{"compound": "monoclinic LiGeSeS", "space_group": "P21, no. 4", "system": "sulfur interstitial, in the growth that favours it most", "method": "ML-r2SCAN+rVV10 with HSE06 band edges", "remark": "further charges may be stable", "formation energy for EF in the middle of the band gap [eV]": 1.17}
{"compound": "Sr3Si2Sb4", "space_group": "P1", "method": "ML-r2SCAN+rVV10", "remark": "without LO-TO splitting", "maximum zone-center phonon frequency (no LO-TO splitting) [cm^-1]": 420}
{"compound": "(Y,Ce)Ox-inserted amorphous SiO2/HfO2 (inserted cations: 75% Y, 25% Ce)", "method": "ML-DFT (r2SCAN)", "remark": "a learned potential made the glass; this method failed a lab check; the HfO2 is largely crystalline", "threshold voltage shift [V]": -0.442}
{"compound": "Sr2CoH6", "space_group": "Fm-3m", "method": "ML-r2SCAN, quasi-harmonic to first order", "r²SCAN orientation-averaged coefficient of linear thermal expansion at 300 K [ppm/K]": 18.6}
{"compound": "Sc7Ni3P3S5", "space_group": "Pm", "system": "(10-2) surface", "method": "ML-DFT (r2SCAN)", "specific surface energy [J/m2]": 0.94}
{"compound": "Cu5GeNi4", "space_group": "I-4m2", "system": "(114) surface", "method": "ML-DFT (PBEsol)", "work function [eV]": 5.01}
{"compound": "Pm-3m BaZrO3 (100) on top of C2/c Ba2ZnO3 (001)", "method": "ML-r2SCAN+rVV10", "remark": "this method failed a lab check", "work of separation (WoS) [J/m2]": 2.20}
{"compound": "tetragonal CdNaRbTe2", "space_group": "I-4m2, no. 119", "method": "ML-r2SCAN and r2SCAN+rVV10", "ε(0)": 9.8}
{"compound": "triclinic Mg2Rb15Sb3Cl34", "space_group": "P-1, no. 2", "method": "ML-r2SCAN+rVV10", "effective mass of electrons [m_e]": 3.5}
{"compound": "orthorhombic GaZn2Au2", "space_group": "Pmmn, no. 59", "method": "ML-DFT (PBEsol)", "ρ(300 K) [μΩ-cm]": 11.3}
{"compound": "tetragonal Al40Se39", "space_group": "I-4, no. 82", "method": "ML-hybrid DFT (HSE06)", "ΔEf [eV/atom]": -0.77}
{"compound": "tetragonal Cd2Ce2O2TeS", "space_group": "P4mm, no. 99", "method": "ML-DFT (r2SCAN)", "hole eff. mass [m_e]": 14.8}
{"compound": "In0.75Al0.1875Ga0.0625As0.5P0.5–In0.5625Al0.375Ga0.0625As0.75P0.25 heterointerface on a (001) In0.375Ga0.625As substrate", "method": "ML-HSE06 + spin-orbit coupling", "remark": "this method failed a lab check", "conduction band offset (In0.5625Al0.375Ga0.0625As0.75P0.25 relative to In0.75Al0.1875Ga0.0625As0.5P0.5) [eV]": 0.14}
{"compound": "tetragonal InZnHf2Y", "space_group": "P4/mmm, no. 123", "method": "ML-DFT (r2SCAN)", "elastic shear modulus [GPa]": 47.8}
{"compound": "NbAl7GaNi2N11", "space_group": "P21/c", "system": "Nb on Ni's site", "method": "ML-r2SCAN with HSE06 band edges", "remark": "further charges may be stable", "charge-state transition level (0/-) referenced to the VBM [eV]": 2.70}
{"compound": "Nd2YSi4", "space_group": "Immm", "system": "(100) surface", "method": "ML-DFT (r2SCAN)", "specific surface energy [J/m2]": 1.06}
{"compound": "orthorhombic Al2CN2S2", "space_group": "Amm2, no. 38", "method": "ML-DFT (r2SCAN)", "predicted VBM–CBM gap [eV]": 2.82}
{"compound": "Pt3Sn (111) on a ZrO2 (101) (tetragonal zirconia structure) substrate", "method": "ML-r2SCAN+rVV10 with HSE06 band edges", "Schottky barrier Φn [eV]": 2.18}
{"compound": "CdZnTe2 (001) covered by Ta2Co", "method": "ML-DFT (r2SCAN)", "specific interfacial energy [J/m2]": 0.99}
{"compound": "amorphous Al2O3 covered by Pt3Ta", "method": "ML-DFT (r2SCAN)", "remark": "a learned potential made the glass", "ideal work of separation with unrelaxed surfaces [J/m2]": 1.69}
{"compound": "hexagonal Zn7O6S(10-10)", "space_group": "P63, no. 173", "system": "from the bulk band edges", "method": "ML-hybrid DFT (HSE06)", "ionization energy [eV]": 6.99}
{"compound": "triclinic CuCdZn2O4", "space_group": "P-1, no. 2", "method": "ML-r2SCAN+U", "hole eff. mass [m_e]": 2.23}
{"compound": "amorphous SiO2/HfO2 with an oxide layer of 75% Pa and 25% Gd", "method": "ML-DFT (r2SCAN)", "remark": "a learned potential made the glass; this method failed a lab check; the HfO2 is largely crystalline", "threshold voltage shift [V]": -0.191}
{"compound": "amorphous La0.8Si0.2O1.6/ML WSe2", "method": "ML-r2SCAN with hybrid band edges", "remark": "a learned potential made the glass; this method failed a lab check", "conduction band offset (La0.8Si0.2O1.6 relative to WSe2) [eV]": 3.06}
{"compound": "tetragonal Cu4CdHf2Se3S4", "space_group": "I-4, no. 82", "system": "hafnium-site vacancy", "method": "ML-hybrid DFT (HSE06)", "remark": "further charges may be stable", "charge-state transition level (0/-) referenced to the VBM [eV]": 0.76}
{"compound": "BaBe3S4", "space_group": "R3m", "system": "Li on Ba's site", "method": "ML-hybrid DFT (HSE06)", "remark": "further charges may be stable", "charge-state transition level (+/0) referenced to the VBM [eV]": 0.20}
{"compound": "amorphous Ta50Sb24Al19Y7 oxynitride with 17% N", "method": "an ML model of a learned potential", "density ρ [g/cm³]": 6.08}
{"compound": "AgZnInTe3", "space_group": "Cm", "system": "Zr on In's site, in the growth that favours it most", "method": "ML-r2SCAN+rVV10 with HSE06 band edges", "remark": "further charges may be stable", "formation energy for EF in the middle of the band gap [eV]": 1.66}
{"compound": "Zn0.25Cd0.75S0.3125Te0.6875/CdSe0.6875Te0.3125 on InAs(001)", "method": "ML-HSE06 + spin-orbit coupling", "remark": "this method failed a lab check", "valence band offset (Zn0.25Cd0.75S0.3125Te0.6875 relative to CdSe0.6875Te0.3125) [eV]": 0.18}
{"compound": "tetragonal GaCoNi6(312)", "space_group": "P4/mmm, no. 123", "method": "ML-DFT (r2SCAN)", "work function [eV]": 4.62}
{"compound": "hexagonal Sn3Pd2IrSc3", "space_group": "P-62m, no. 189", "method": "ML-hybrid DFT (HSE06)", "predicted VBM–CBM gap [eV]": 0.00}
{"compound": "monolayer SnSe on Pd(111)", "method": "ML-r2SCAN+rVV10 with HSE06 band edges", "remark": "this method failed a lab check", "Schottky barrier Φn [eV]": 0.71}